A neutral Te monovacancy (V_Te) in HfTh₂Te₆ [R3̄] (Te-rich conditions) was studied in ML-r2SCAN+rVV10, where its E_f equals 3.4 eV.
Within ML-r²SCAN, a neutral Mg monovacancy (V_Mg) in MgAg₂O₄ [I4₁/a] (Mg-rich conditions) is found to have an E_f of 8.5 eV.
A neutral Cs vacancy in CsNaS [Pnma] (Cs-rich) was studied in ML-r2SCAN+rVV10, where its E_f equals 3.2 eV.
A neutral Pd vacancy in Pd2AgAu [R3m] (Pd-rich) was studied in ML-r²SCAN, where its E_f equals 0.8 eV.
A neutral Bi monovacancy (V_Bi) in Bi₂Sn₂O₇ (bismuth stannate) [Fd3̄m] (Bi-rich conditions) was studied in ML-r2SCAN+U, where its E_f equals 6.2 eV.
A neutral Tm monovacancy (V_Tm) in CrTmGe [Cm] (Tm-rich conditions) was studied in ML-r²SCAN, where its E_f equals 3.2 eV.
A neutral Al monovacancy (V_Al) in Al₃Ba₈ [P1̄] (Al-rich conditions) was studied in ML-r²SCAN, where its E_f equals 0.8 eV.
A neutral P monovacancy (V_P) in CaTi₄(PO₄)₆ (calcium titanium phosphate) [R3̄] (P-rich conditions) was studied in ML-r²SCAN, where its E_f equals 12.4 eV.